Surrogate-model predictions for possibly hypothetical materials:

[ML-r²SCAN and r²SCAN+rVV10] K4 La3 S8 U1 (R3̄m): electronic permittivity = 5.21